Machine-learning estimates, not calculations

According to ML-predicted r2SCAN+rVV10, a CsCl-type LiTl (110)/orthorhombic Bi₂S₃ (100) stack (remark: this method failed a lab check: work of separation) has a work of separation of 0.74 J/m². According to ML-predicted r2SCAN+rVV10, a cubic ZrB₁₂ (100)/cubic LaRh₂ (100) stack has a work of separation of 3.8 J/m². According to ML-predicted r2SCAN+rVV10, a fcc Pb (110)/hexagonal Nb₅N₆ (10-10) stack has a work of separation of 1.88 J/m². According to ML-predicted r2SCAN+rVV10, a hexagonal AuSn (10-10)/tetragonal Ti₅Se₄ (110) stack has a work of separation of 0.94 J/m². According to ML-predicted r2SCAN+rVV10, P63/mmc NbSe2(0001) on R-3m Ba3As2O8(0001) (remark: this method failed a lab check: work of separation) has a work of separation of 0.37 J/m². At the ML-predicted r2SCAN+rVV10 level, a cubic YMg (110)/α-Ti₃SiC₂ (0001) stack shows a work of separation of 3.23 J/m². At the ML-predicted r2SCAN+rVV10 level, F-43m BP(110) on P-421m BaTe3(100) shows a work of separation of 0.84 J/m². According to ML-predicted r2SCAN+rVV10, a monoclinic ScTaO₄ (010)/trirutile MgTa₂O₆ (101) stack has a work of separation of 1.35 J/m². According to ML-predicted r2SCAN+rVV10, a cubic TiW (110) [bcc (110)]/cubic YIr₂ (110) stack has a work of separation of 4.96 J/m². At the ML-predicted r2SCAN+rVV10 level, a CrB-type TaB (010)/tetragonal YPO₄ (100) stack (remark: this method failed a lab check: work of separation) shows a work of separation of 1.75 J/m². According to ML-predicted r2SCAN+rVV10, a MAX-phase Ti₂AlN (0001)/rhombohedral Ni₃C (11-23) stack has a work of separation of 6.11 J/m². At the ML-predicted r2SCAN+rVV10 level, a tetragonal CrO₂ (110)/hexagonal Hf (0001) stack shows a work of separation of 4.82 J/m². At the ML-predicted r2SCAN+rVV10 level, a hexagonal Pd₂Si (0001)/orthorhombic LaRh (001) stack shows a work of separation of 2.84 J/m². According to ML-predicted r2SCAN+rVV10, Pm-3m BaNbO3(100) on P21/c Ca3WO6(001) (remark: this method failed a lab check: work of separation) has a work of separation of 2.83 J/m². According to ML-predicted r2SCAN+rVV10, an orthorhombic CuTe (001)/cubic Li₂S (110) stack (remark: this method failed a lab check: work of separation) has a work of separation of 0.27 J/m². According to ML-predicted r2SCAN+rVV10, a hexagonal Pd₂Si (10-10)/scheelite-type CaZnF₄ (101) stack (remark: this method failed a lab check: work of separation) has a work of separation of 0.93 J/m².